Learned estimates of DFT results for real and hypothetical materials

With ML-r2SCAN+D3, we obtain for amorphous Ga28Se72 (remark: a learned potential made the glass) a ΔE_f of -0.3 eV per atom.
Calculations on orthorhombic GaPt2Si (space group Pmmn) with ML-r²SCAN yield a ħω_p of 6.4 eV.
Calculations on monoclinic Co3Sb3Se12Ti2 (space group C2/c) with ML-r2SCAN+rVV10 and PBEsol+U yield a total (electronic + ionic) dielectric constant of 48.
Calculations on HfGeS3 (2L) with ML-r2SCAN+rVV10 (remark: this method failed a lab check) yield an ideal work of separation of 0.29 J/m^2.
Calculations on monoclinic lanthanum diselenide (space group C2/m) with ML-r²SCAN yield a predicted band gap of 1.1 eV.
With ML-r²SCAN, we obtain for the (100) surface plane of orthorhombic Ba4Mn (space group Cmmm) an E_vac − E_F of 2.3 eV.
Calculations on non-crystalline 92GeO2·8TiO2 with an ML model of a learned potential yield a density (d) of 3.2 g/cm³.
Calculations on the interface of In0.75Ga0.25As with In0.6875Ga0.3125P grown on In0.4375Ga0.5625As(001) with ML-HSE06 with spin–orbit coupling (remark: this method failed a lab check) yield a valence band step from the second layer to the first layer of 0.5 eV.
Calculations on cubic CaGe12Pd4 (space group Im-3) with ML-r²SCAN yield a ħω_p of 3.9 eV.
With ML-r²SCAN, we obtain for tetragonal Ba3O5Pu2SSe (space group I4/mmm) (remark: without LO-TO splitting) a maximum zone-center phonon frequency (no LO-TO splitting) of 586 cm-1.
With ML-r²SCAN, we obtain for orthorhombic F2MgO2Sn (space group Pmmm) a total (electronic + ionic) dielectric constant of 9.
Calculations on orthorhombic MgO2Rb2 (space group Ibam) with ML-HSE yield a predicted band gap of 3.9 eV.
With ML-r²SCAN, we obtain for Sb9Te4Pd2S2 (space group P21/m) a ħω_p of 2.7 eV.
Calculations on orthorhombic AgCa2Zn3 (space group Fmmm) with ML-r²SCAN yield a ħω_p of 5.6 eV.
With ML-r²SCAN, we obtain for a-Zr59Al12Si29 (remark: a learned potential made the glass) a mass per unit volume of 5.5 g/cm³.
Calculations on orthorhombic Ca2SnO4(010) with an orthorhombic RuP2(010) overlayer with ML-r2SCAN+rVV10 with HSE06 band edges yield a valence band step from the substrate to the film of 2.3 eV.